Approximate values: calculated results with some random noise added.

With approximate HSE, the pairing energy (neutral pair from neutral constituents, isolated defects minus complex) for a complex of a fluorine-on-oxygen substitution and a hafnium-on-aluminum substitution in theta-Al2O3 (C2/m) is 1.58 eV.
System: tantalum-vacancy-assisted migration of tantalum-site zirconium in bcc Ta; functional: approximate r²SCAN; dopant–vacancy binding energy (positive for a bound pair): about 0.49 eV.
In this work, the metastable (2-/-) defect level above the top of the valence band for a carbon-on-oxygen substitution in m-HfO2 at the approximate r²SCAN level is about 2.38 eV.
For a system consisting of O in place of N at the interface of In0.25Ga0.75N on GaN(0001) (0.95×10¹⁴ per cm²), the approximate r²SCAN segregation energy from bulk In0.25Ga0.75N is about -0.08 eV.
